compound & symmetry & functional & result \\
\hline
Sr4YCu5 & I4/mmm & ML-r2SCAN+rVV10 & transverse sound velocity 1.98 km/s \\
La$_2$BiGe$_2$ & P4/mbm & ML-r2SCAN & worst-axis ρ$_{0λ}$ 28.0 ×10⁻¹⁶ Ω m² \\
BaCa$_2$ZrO$_5$ & Immm & ML-r2SCAN with spin–orbit coupling & coefficient α of the SOC-induced valence-band spin splitting 0.0000 eV Å \\
W$_4$NiSi$_2$ & Cmme & ML-r2SCAN & energy of the lowest non-ferromagnetic order relative to the ferromagnetic state -2 meV per magnetic atom \\